Ti2PTe2 (P63/mmc) | ML-r2SCAN+rVV10 | minimum unscreened plasma energy over polarizations 1.39 eV
Sc6Sn5Cl (C2/m) | ML-r2SCAN | ρ 5.28 g/cm3
YMnPt6 (P4/mmm) | ML-r2SCAN | zero-point energy (ZPE) 23.6 meV atom⁻¹
In2SmZr3N6 (C2/m) | ML-r2SCAN | elastic constant C44 81.9 GPa